Q: What does ML-r²SCAN give for Si(TeO3)2 [P2_1/c]?
A: The strongest infrared line is 667 cm-1.